Machine-learning estimates:

formula  space group  functional  result
tetragonal Cd₇P₁₀  P4₂/m  ML-r²SCAN shifted to the HSE06 gap  Δn at 589 nm 0.165
monoclinic ordered Hg₀.₅Cd₀.₅ReO₄  C2/m  ML-r²SCAN+rVV10 shifted to the HSE06 gap  refractive index extrapolated to infinite wavelength 1.97